Estimated by a model fitted to DFT

Compound, Symmetry, System, Functional, Migration barrier [eV]
4H-silicon carbide, No. 186, "diffusion of the Nb(C)-V(C) complex, charge state 0", ML-predicted DFT-r2SCAN, 5.02
Si3N4, P63/m, "S migration by the interstitial mechanism, β-phase, charge +2", surrogate DFT-r2SCAN, 0.58